Machine-learning estimates for materials that may not exist

compound, method, remark, valence offset (film less substrate) [eV]
"R-3m Bi2GeTe4(0001) on Fd-3m Si(100), fit 3", ML-r2SCAN+rVV10 with HSE06 band edges, -, 0.04
fluorite-type HgF₂(111)/orthorhombic MgTe₂O₅(001), ML-r2SCAN+rVV10 with HSE06 band edges, -, -2.29
hexagonal MoSe₂(0001)/monoclinic Ga₂Se₃(010), ML-r2SCAN+rVV10 with HSE06 band edges, -, 0.32
spinel ZnAl₂S₄(110)/hexagonal ZnO(0001)A, ML-r2SCAN+rVV10 with HSE06 band edges, -, 0.76
cubic KBr(100)/cubic SrTiO₃(100), ML-r2SCAN+rVV10 with HSE06 band edges, -, 0.41
P-3m1 HfS2(0001) on P42/mnm TiO2(110), ML-r2SCAN+rVV10 with HSE06 band edges, -, 1.37
tetragonal CaO₂(001)/zircon-type HfSiO₄(101), ML-r2SCAN+rVV10 with HSE06 band edges, -, 0.42
Fm-3m SrO(100) on Fdd2 Ag2O3(010), ML-r2SCAN+rVV10 with HSE06 band edges, -, 0.26
R-3c LaAlO3(11-20) on Ia-3 Gd2O3(110), ML-r2SCAN+rVV10 with HSE06 band edges, 4f levels left out, 0.06
"trigonal La₂O₃(0001)/cubic PbS(100), coincidence cell 3", ML-r2SCAN+rVV10 with HSE06 band edges, -, -2.23
Fm-3m SrO(100) on Fm-3m CeO2(110), ML-r2SCAN+rVV10 with HSE06 band edges, -, 0.45
orthorhombic BiVO₄(010)/tetragonal SnO₂(100), ML-r2SCAN+rVV10 with HSE06 band edges, -, 0.50
cubic RbH(110)/trigonal Ge₂Sb₂Te₅(0001), ML-r2SCAN+rVV10 with HSE06 band edges, -, -0.39
hexagonal ZnO(112̄0)/perovskite GdScO₃(100), ML-r2SCAN+rVV10 with HSE06 band edges, 4f levels left out, 0.41
cubic Li₂Te(110)/monoclinic ScTaO₄(010), ML-r2SCAN+rVV10 with HSE06 band edges, -, 3.27
Cmcm DyCl3(001) on I4/mmm Ba2SnO4(001), ML-r2SCAN+rVV10 with HSE06 band edges, 4f levels left out, -3.25
Pm-3m KMgF3(100) on Pnma LaGaO3(100), ML-r2SCAN+rVV10 with HSE06 band edges, -, -2.65
tetragonal SnO(001)/orthorhombic AlGaN₂(100) [wurtzite (11-20)], ML-r2SCAN+rVV10 with HSE06 band edges, -, 1.64
Fm-3m K2SiF6(111) on I-42d ZnSnP2(110), ML-r2SCAN+rVV10 with HSE06 band edges, -, -4.65
"trigonal Ge₂As₂Te₅(0001)/tetragonal BaTiO₃(110), coincidence cell 2", ML-r2SCAN+rVV10 with HSE06 band edges, -, 2.25
hexagonal LaSeF(101̄0)/cubic CsPbCl₃(100), ML-r2SCAN+rVV10 with HSE06 band edges, -, -0.41
"orthorhombic Ca₂Si(001)/cubic GaAs(111)B, coincidence cell 2", ML-r2SCAN+rVV10 with HSE06 band edges, -, 0.23
monoclinic Nb₂O₅(100)/cubic RuGe(110), ML-r2SCAN+rVV10 with HSE06 band edges, -, -3.47
"rhombohedral SmSI(0001)/cubic GaAs(100), coincidence cell 3", ML-r2SCAN+rVV10 with HSE06 band edges, 4f levels left out, -2.22